ML estimates for materials that may not exist.

When the ScSn2/Ge (001) interface is calculated with ML-r2SCAN meta-GGA, the interfacial energy σ is 0.31 J m⁻². We ran ML-r²SCAN+rVV10 with HSE06 band edges on KMgF3 (100) [Pm-3m] on a LiCl (100) [Fm-3m] substrate and found that its VBO (KMgF3 − LiCl) is -2.37 eV. We ran ML-r²SCAN with HSE06 band edges on the ZrRuSi/InGaAs2 (110) interface (remark: this method failed a lab check) and found that its n-type Schottky barrier height is -0.17 eV. When Co(Ga) in orthorhombic silver gallium sulfide is calculated with ML-HSE06 hybrid DFT (remark: further charges may be stable), the ε(0/-) − E_v is 0.46 eV.